{"compound": "Ir2TiIn", "space_group": "Fm-3m, No. 225", "system": "(100) surface", "method": "ML-RPBE", "RPBE adsorption energy of S [eV]": -1.98}
{"compound": "MnSeO4", "space_group": "Cmmm, No. 65", "system": "(100) surface", "method": "an ML model of the study of adsorption in HSE06+D4 (starting from r2SCAN+rVV10's structures)", "adsorption energy ΔE_O calculated with HSE06+D4 [eV]": 3.23}
{"compound": "In2TiO5", "space_group": "Cmcm", "system": "(110) surface", "method": "an ML model of the study of adsorption in HSE06+D4 (starting from r2SCAN's structures)", "adsorption energy ΔE_F calculated with HSE06+D4 [eV]": 1.32}
{"compound": "Y5GeS4", "space_group": "P63/mmc, No. 194", "system": "(10-12) surface", "method": "ML-RPBE", "RPBE-calculated adsorption energy E_ads for CO [eV]": -1.27}